Estimates from a network trained on simulations for real and hypothetical materials (not first-principles results).

ML-r2SCAN+rVV10 with HSE06 band edges predicts that Cu vacancy in Cu(NO3)2 (P21/c) (remark: further charges may be stable) has an acceptor ionization energy (0/1−) of 2.06 eV.
ML-r2SCAN with HSE06 band edges predicts that antisite bismuth on the oxygen sublattice in ZrBi2O5 (P42, no. 77) (remark: further charges may be stable) has an acceptor ionization energy (0/1−) of 2.43 eV.
ML-r2SCAN with HSE06 band edges predicts that Cr on Sn's site in MgSn2O5 (Cmcm) (remark: further charges may be stable) has an acceptor ionization energy (0/1−) of 2.66 eV.
ML-r2SCAN with HSE06 band edges gives a praseodymium vacancy in Al2Pr2SrO7 (I4/mmm, no. 139) (remark: further charges may be stable; 4f levels left out) an acceptor ionization energy (0/1−) of 0.79 eV.
ML-hybrid DFT (HSE06) predicts that antisite cerium on the nitrogen sublattice in CeBaN2 (R-3m, no. 166) (remark: further charges may be stable) has an acceptor ionization energy (0/1−) of 1.42 eV.
ML-r2SCAN with HSE06 band edges predicts that hydrogen in an interstitial position in Cu3Sb3Br8Cl4 (P3m1, no. 156) (remark: further charges may be stable) has an acceptor ionization energy (0/1−) of 1.21 eV.
ML-r2SCAN with HSE06 band edges gives indium replacing gallium in digallium trisulfide (Cc, no. 9) (remark: further charges may be stable) an acceptor ionization energy (0/1−) of 2.69 eV.
ML-DD-RSH-CAM gives O vacancy in Ca2YbRuO6 (P21/c) (remark: further charges may be stable) an acceptor ionization energy (0/1−) of 3.38 eV.